Estimates, from a fitted model

For each compound: ML-estimated direct band gap [eV]; ML-estimated linear thermal expansion coefficient [×10⁻⁶ K⁻¹]
MgSe2: 2.71 13.6
Ag4TiSe4: 1.54 13.2
GaLiRb2As2: 1.66 23.9
Ba0.61Sr0.39TiO3: 3.71 10.0
Pb3YNa3O12: 2.71 18.6
C2CrF2H3IN3: 3.09 22.8
Ba0.07Sr0.93TiO3: 3.70 9.7
Fe14Ba12O33: 2.81 10.1
cubic ZnY1.1Ga0.9O4 (Fd-3m): 4.78 7.7
Cr4O3: 1.55 10.2
Ag0.94Li0.06BiI4: 1.84 27.5
HoLiSrS3: 3.67 15.1
Cs2AgBiBr3.8I2.2: 2.38 25.9
Ti4Cu9P4O12: 1.48 11.0
SnSc2S4: 1.97 11.8
Ba3Tb2O6: 4.30 11.6
SnTe0.9Si0.1: 0.38 17.9
Nb2Tl4Te11: 0.74 19.8
Ge0.1Pb0.9S: 1.19 19.9
Dy3Mg0.4Cd0.1SiS7: 3.00 10.7
NbSO: 0.76 7.6
Al0.52Ga0.48As: 2.10 5.4
MgGa4As4Se: 1.66 6.9
IrRb2Br6: 0.92 36.8